Output of a DFT surrogate for real and hypothetical materials.

## Yb3Ge5/ZnO (0001) Schottky contact
ML-r²SCAN results
interfacial energy per unit area (γ_int): -2.7 J/m^2

## YC2 on H-terminated diamond(001)
ML-r²SCAN results
interfacial energy per unit area (γ_int): 1.4 J/m^2

## CuGa2/Ga2AsP (110) Schottky contact
ML-r²SCAN results
interfacial energy per unit area (γ_int): 0.8 J/m^2

## YCu5/6H-SiC (0001) Schottky contact
ML-r²SCAN results
interfacial energy per unit area (γ_int): 1.4 J/m^2

## Mo2C on AlAs(001)
ML-r²SCAN results
interfacial energy per unit area (γ_int): 1.8 J/m^2

## TiAl2 on InAlAs2(001)
ML-r²SCAN results
interfacial energy per unit area (γ_int): 0.9 J/m^2

## Zr/AlGaSb2 (110) Schottky contact
ML-r²SCAN results
interfacial energy per unit area (γ_int): -0.6 J/m^2

## SrSi/GaN (10-10) Schottky contact
ML-r²SCAN results
interfacial energy per unit area (γ_int): 0.8 J/m^2

## Rh3Te2 on Ge(001)
ML-r²SCAN results
interfacial energy per unit area (γ_int): 0.2 J/m^2

## CoSi2/c-BN (001) Schottky contact
ML-r²SCAN results
interfacial energy per unit area (γ_int): 3.7 J/m^2

## Nb3Os/GaN (0001) Schottky contact
ML-r²SCAN results
interfacial energy per unit area (γ_int): 1.0 J/m^2

## YRh5/Si (001) Schottky contact, with Zr segregated at the interface
ML-r²SCAN results
interfacial energy per unit area (γ_int): -2.7 J/m^2

## LaIr2 on β-Ga2O3(100)
ML-r²SCAN results
interfacial energy per unit area (γ_int): -1.4 J/m^2

## ZrCr2/ZnSe (001) Schottky contact
ML-r²SCAN results
interfacial energy per unit area (γ_int): 0.0 J/m^2

## YRh2/Ge (001) Schottky contact
ML-r²SCAN results
interfacial energy per unit area (γ_int): 0.0 J/m^2

## VB/Si (110) Schottky contact, with H segregated at the interface
ML-r²SCAN results
interfacial energy per unit area (γ_int): 1.7 J/m^2

## MgPd/Si (001) Schottky contact
ML-r²SCAN results
interfacial energy per unit area (γ_int): 0.5 J/m^2

## CoSi/c-BN (001) Schottky contact
ML-r²SCAN results
interfacial energy per unit area (γ_int): 4.4 J/m^2

## CaAg/AlN (000-1) Schottky contact
ML-r²SCAN results
interfacial energy per unit area (γ_int): 1.5 J/m^2

## RhSn2 on GaN(000-1)
ML-r²SCAN results
interfacial energy per unit area (γ_int): 1.6 J/m^2

## MgAu/InP (001) Schottky contact
ML-r²SCAN results
interfacial energy per unit area (γ_int): 0.6 J/m^2

## Sc3CoC4 on InAlP2(001)
ML-r²SCAN results
interfacial energy per unit area (γ_int): -0.4 J/m^2

## Re on O-terminated diamond(110)
ML-r²SCAN results
interfacial energy per unit area (γ_int): 0.7 J/m^2

## V3Ir on Ga2AsSb(001)
ML-r²SCAN results
interfacial energy per unit area (γ_int): 1.2 J/m^2

## LaPt2 on c-BN(110)
ML-r²SCAN results
interfacial energy per unit area (γ_int): 3.3 J/m^2

## Ca2N/ZnO (10-10) Schottky contact
ML-r²SCAN results
interfacial energy per unit area (γ_int): -2.5 J/m^2

## OsO2/Si (110) Schottky contact, with Ge segregated at the interface
ML-r²SCAN results
interfacial energy per unit area (γ_int): -4.5 J/m^2

## CuAl2/BAs (001) Schottky contact
ML-r²SCAN results
interfacial energy per unit area (γ_int): 1.0 J/m^2

## YIr2/In2AsP (001) Schottky contact
ML-r²SCAN results
interfacial energy per unit area (γ_int): 0.2 J/m^2

## NbGe2/GaP (110) Schottky contact
ML-r²SCAN results
interfacial energy per unit area (γ_int): 1.1 J/m^2

## Ni2Si/AlGaN2 (0001) Schottky contact
ML-r²SCAN results
interfacial energy per unit area (γ_int): 2.0 J/m^2

## Zr2Ni/diamond (111) Schottky contact
ML-r²SCAN results
interfacial energy per unit area (γ_int): 2.4 J/m^2